MoScN3 (R3c) / ML-HSE06 / density 5.24 g/cc
CdZn4S5 (I-4) / ML-r2SCAN / density 4.29 g/cc
Pt3Y2Si2 (R3m) / ML-r2SCAN / density 10.4 g/cc
Sc3Na3SeS8 (R-3m) / ML-r2SCAN / density 2.81 g/cc
Sr2PH (P21/c) / ML-r2SCAN+rVV10 / density 3.54 g/cc
Mg6In5Ge (Cmmm) / ML-r2SCAN / density 4.90 g/cc
In8Ga8Ag16TeSe31 (P1) / ML-HSEsol / density 5.84 g/cc
NiFe2La4 (Cc) / ML-r2SCAN / density 6.70 g/cc